These notes report only estimates from a machine-learned model of what the named methods would give, not calculations or measurements. Some random noise has been added.

In ML-estimated hybrid DFT (HSE06), the vacancy-dopant cluster binding energy (amount by which the neutral cluster lies below all its isolated neutral parts) associated with a single MgP2V defect in Si is 5.75 eV.
Going by ML-estimated hybrid DFT (HSE06), the total cluster binding energy for the dopant-decorated vacancy Sb3AlV in elemental silicon (Si) (remark: all defects neutral) should be about 6.3 eV.
The pairing energy (> 0 is attractive) for neutral defects for a nearest-neighbor Na_Ge–Pd_i pair in zinc-blende Si0.5Ge0.5 (an ordered alloy), according to ML-estimated hybrid DFT (HSE06), is 2.9 eV.
Result for the (Sc_i–Na_Ge) defect complex in zinc-blende GeSi (an ordered alloy), ML-estimated hybrid DFT (HSE06) level, association energy (energy released on pairing) for neutral defects: 3.2 eV.
In the case of the Hf<sub>Si</sub>–Be<sub>Ge</sub> pair in zinc-blende Si<sub>0.5</sub>Ge<sub>0.5</sub> (atomically ordered alloy), the association energy for neutral pair from neutral constituents (energy released on pairing) from ML-estimated hybrid DFT (HSE06) is 0.9 eV.
In the case of a zirconium–zinc defect pair (Zr<sub>i</sub>–Zn<sub>Ge</sub>) in zinc-blende Si<sub>0.5</sub>Ge<sub>0.5</sub> (ordered arrangement of the alloy atoms), the E<sub>bind</sub> (neutral pair from neutral constituents, energy released on pairing) from ML-estimated hybrid DFT (HSE06) is 2.1 eV.
For Cl on Ge's site next to interstitial S in diamond-cubic Ge (Fd-3m), the pairing energy for neutral pair from neutral constituents (> 0 is attractive) expected from ML-estimated hybrid DFT (HSE06) is about 2.7 eV.
Based on ML-estimated hybrid DFT (HSE06), the E_bind for neutral pair from neutral constituents (positive if bound) for the Zn-Ga pair (Znᵢ–Ga_Ge) in zinc-blende Si₀.₅Ge₀.₅ (F4̄3m, ordered alloy phase) is estimated at 1.72 eV.
Going by ML-estimated hybrid DFT (HSE06), the E_bind for neutral pair from neutral constituents (positive means attraction) for an interstitial Cr atom paired with an interstitial F atom in zinc-blende Si0.5Ge0.5 (chemically ordered alloy) should be 0.8 eV.
